| compound | space group | system | functional | remark | result |
|---|---|---|---|---|---|
| C49-TiSi2 contact to AlSb(001) | - | - | ML-r²SCAN | - | specific interfacial energy 1.2 J/m2 |
| Cu2GeSe3(010)/SnTe(110) junction | - | - | ML-r2SCAN+rVV10 with HSE06 band edges | - | Ev(film) - Ev(substrate) -0.6 eV |
| NbZr2C2 | C2/m, no. 12 | (010) slab | ML-r²SCAN | - | surface energy σ 1.9 J/m2 |
| K2SrCd2Se4 | P21/c | interstitial H, in the growth that favours it most | ML-r2SCAN+rVV10 with HSE06 band edges | further charges may be stable | E_form (EF at midgap) 1.6 eV |
| Cs2RbBa9ScBi8 | Cmc21 | - | ML-r2SCAN+rVV10, quasi-harmonic to first order | - | mean linear thermal expansion coefficient at 300 K from r2SCAN 17 ×10⁻⁶ K⁻¹ |
| LaGa0.5Y0.5O3/LaScO3, (001) orientation, at the in-plane lattice constant of KTaO3 | - | - | an ML model of a dielectric-dependent hybrid + spin-orbit coupling | this method failed a lab check | Ec(second layer) - Ec(first layer) -0.5 eV |
| Cmcm ZrSi2(021) on P-4m2 AlGaAs2(100) [zincblende (110)] | - | - | ML-r2SCAN+rVV10 with HSE06 band edges | this method failed a lab check | Schottky barrier height for electrons 0.7 eV |
| NbN2Sr2 | P4/nmm | - | ML-r²SCAN | - | ΔHf -1.0 eV atom⁻¹ |
| PtCa2Si | Amm2, no. 38 | (011) slab | ML-r²SCAN | - | r2SCAN Ead(NH3) -0.9 eV |
| Pt4NaSi4 | I422, no. 97 | (100) slab | ML-RPBE | - | ΔE_O (RPBE) -1.0 eV |
| BaGeTeO6 | P312 | interstitial O, in the growth that favours it most | ML-r2SCAN with HSE06 band edges | further charges may be stable | E_form (EF at midgap) 2.8 eV |
| Ta3SbO10 | P4/n, no. 85 | - | ML-r2SCAN+rVV10 | without LO-TO splitting | highest optical phonon frequency at Γ 960 cm^-1 |